compound	symmetry	functional	bulk modulus [GPa]
TaVBi2O8	Pc	ML-DFT-r2SCAN	78
Cs2Mo2O7 (caesium dimolybdate)	Cc	ML-r2SCAN+U	21
Nb2Ir2SiBi	I-42d	ML-DFT-r2SCAN	189
La3GaSi3	Imm2	ML-DFT-r2SCAN	73